Surrogate-model predictions (not first-principles results):

Q: What does ML-r2SCAN+rVV10 with HSE06 band edges give for R-3m Ti8C5(0001) on P21/c La2Si2O7(001) (remark: this method failed a lab check)?
A: The n-type barrier height is 2.4 eV.

Task: estimate the ML-r2SCAN result for the zircon-type YVO4(100) surface (from the bulk band edges).
Answer: ionization potential (IP) 8.0 eV

Task: estimate the ML-r2SCAN result for amorphous SiO2/HfO2 with a mixed-oxide dipole layer (50% Ga, 50% V) (remark: a learned potential made the glass; this method failed a lab check; the HfO2 is largely crystalline).
Answer: ΔVth -0.02 V

Q: What does ML-r2SCAN give for Nb3Pb in contact with amorphous ZrO2 (remark: a learned potential made the glass; this method failed a lab check)?
A: The effective gate work function φm,eff is 4.1 eV.

Q: What does ML-r2SCAN+U give for Na3Ca2Fe3F15 in P4/nmm?
A: The effective hole mass is 29 m0.

Q: What does ML-r2SCAN give for silicon boron oxynitride glass (Si0.75B0.25O0.627N0.832) (remark: a learned potential made the glass)?
A: The εs is 5.9.

Task: estimate the ML-HSE06 + SOC result for a Si0.53125Ge0.46875/Zn0.8125Mg0.1875S0.25Se0.75 heterostructure, coherently strained to (001)-oriented Si0.3125Ge0.6875 (remark: this method failed a lab check).
Answer: band offset VBM(Si0.53125Ge0.46875) − VBM(Zn0.8125Mg0.1875S0.25Se0.75) 1.3 eV

Q: What does ML-HSE06 give for a substitutional Si impurity at the Bi site (SiBi) in Cs3Bi7Se12 in Cm (remark: further charges may be stable)?
A: The (0/−1) acceptor level above the valence band is 1.0 eV.

Q: What does ML-r2SCAN+D3 give for Ga0.36Ge0.32As0.22Se0.1 glass (remark: a learned potential made the glass)?
A: The per-atom formation energy is -0.2 eV per atom.

Q: What does ML-HSE06 with spin-orbit coupling give for YMo5ReSe8 in P1?
A: The predicted electronic band gap is 1.1 eV.

Task: estimate the ML-r2SCAN result for CaNd2BiO6 in R3.
Answer: electron effective mass m* 5 m0

Task: estimate the ML-r2SCAN result for Mg3ZrGeSe7 in Pnma (calculated at 300 K).
Answer: kL (no isotope scattering) 1.6 W/(m·K)

Task: estimate the ML-r2SCAN+rVV10 on a learned potential's paths result for Te vacancy migration in Pr2BiTe in I41/amd (path: the easiest).
Answer: barrier height for migration 2.5 eV

Task: estimate the ML-r2SCAN+rVV10 with HSE06 band edges result for LiF(001) with a Pd(001) overlayer.
Answer: n-type barrier height 6.5 eV

Task: estimate the ML-r2SCAN+U result for Sr3Ca2VO9 in P-3m1.
Answer: bulk modulus B 104 GPa

Q: What does ML-HSE06 give for the C8H6N2O2(131) surface in P-1 (from the bulk band edges)?
A: The ionization potential (IP) is 6.2 eV.

Task: estimate the ML-r2SCAN result for glassy W0.52Nb0.39Ni0.09 (remark: a learned potential made the glass).
Answer: energy of formation ΔEf 0.3 eV per atom

Task: estimate the ML-r2SCAN+rVV10 result for CoAl(110) on rhombohedral GeTe(11-20) (remark: this method failed a lab check).
Answer: separation work 1.9 J/m2

Task: estimate the ML-r2SCAN result for SrBi2Al4O12 in I4/m (at 300 K).
Answer: kL (no isotope scattering) 5 W/(m·K)

Task: estimate the ML-RPBE result for the Sr3Al3SbSi2O14(10-10) surface in P321.
Answer: Ead of H using RPBE 0.0 eV

Q: What does ML-r2SCAN+rVV10 give for the LaNiSb2(103) surface in P4/nmm?
A: The surface energy σ is 1.0 J/m2.

Q: What does an ML model of a dielectric-dependent hybrid + SOC give for a Sr0.5Pb0.5HfO3/KTaO3 heterostructure, coherently strained to (001)-oriented PrAlO3 (remark: this method failed a lab check)?
A: The band offset CBM(KTaO3) − CBM(Sr0.5Pb0.5HfO3) is -1.2 eV.

Q: What does ML-r2SCAN give for a dilute Ga impurity in fcc Cu?
A: The solution energy relative to the elemental solute is -0.4 eV.

Q: What does ML-HSE06 + SOC give for a GaAs0.0625P0.9375/Al0.375Ga0.625P heterostructure, coherently strained to (001)-oriented AlP (remark: this method failed a lab check)?
A: The band offset CBM(Al0.375Ga0.625P) − CBM(GaAs0.0625P0.9375) is -0.2 eV.